# Neural-network predictions for known or invented materials (not simulated directly)

## tetragonal Th<sub>2</sub>Rh (I4<sub>1</sub>/amd, tetragonal), vacancy-mediated Rh self-diffusion, path: the easiest
ML-r2SCAN on a learned potential's paths results
migration barrier E<sub>m</sub>: 1.38 eV

## Cu2MgSiSe4 (I-42m), Cu migration by the interstitial mechanism, charge: 1, path: the easiest
ML-r2SCAN on a learned potential's paths results
migration barrier E<sub>m</sub>: 0.21 eV

## orthorhombic Ag<sub>2</sub>HgSiSe<sub>4</sub> (Pmn2<sub>1</sub>, orthorhombic), interstitial Ag (Ag<sub>i</sub>) diffusion, path: the easiest
ML-r2SCAN+rVV10 on a learned potential's paths results
migration barrier E<sub>m</sub>: 0.16 eV

## rhombohedral NiTi(BO<sub>3</sub>)<sub>2</sub> (R-3, rhombohedral), vacancy-mediated B self-diffusion, ion charge: 1, path: the easiest
ML-r2SCAN on a learned potential's paths results
migration barrier E<sub>m</sub>: 2.22 eV

## monoclinic CaZn<sub>15</sub>S<sub>16</sub> (Pm, monoclinic), vacancy-mediated Ca self-diffusion, ion charge: 1, path: the easiest
ML-r2SCAN on a learned potential's paths results
migration barrier E<sub>m</sub>: 1.16 eV

## cubic CdCa<sub>7</sub>Se<sub>8</sub> (F-43m, cubic), vacancy-mediated Ca self-diffusion, ion charge: 2, path: the easiest
ML-HSE06 on a learned potential's paths results
migration barrier E<sub>m</sub>: 0.72 eV

## monoclinic Y<sub>2</sub>Ta<sub>6</sub>As<sub>3</sub>N (C2/c, monoclinic), interstitial As (As<sub>i</sub>) diffusion, path: the easiest
ML-r2SCAN on a learned potential's paths results
migration barrier E<sub>m</sub>: 1.19 eV

## YTi9ZnN9 (P42/mmc), N migration by the vacancy mechanism, path: the easiest
ML-r2SCAN on a learned potential's paths results
migration barrier E<sub>m</sub>: 2.69 eV

## monoclinic zinc chromate (P2/c, monoclinic), vacancy-mediated Zn self-diffusion, ion charge: 2, path: the easiest
ML-r2SCAN+U on a learned potential's paths results
migration barrier E<sub>m</sub>: 1.06 eV

## orthorhombic ScFeGe (Pnma, orthorhombic), interstitial Ge (Ge<sub>i</sub>) diffusion, path: the easiest
ML-r2SCAN on a learned potential's paths results
migration barrier E<sub>m</sub>: 0.93 eV

## tetragonal silver aluminium sulfide (I-42d, tetragonal), interstitial Ag (Ag<sub>i</sub>) diffusion, ion charge: 1, path: the easiest
ML-r2SCAN on a learned potential's paths results
migration barrier E<sub>m</sub>: 0.06 eV

## cubic cadmium sulphide (F-43m, cubic), interstitial Cd (Cd<sub>i</sub>) diffusion, ion charge: 2, path: the easiest
ML-r2SCAN+rVV10 on a learned potential's paths results
migration barrier E<sub>m</sub>: 0.56 eV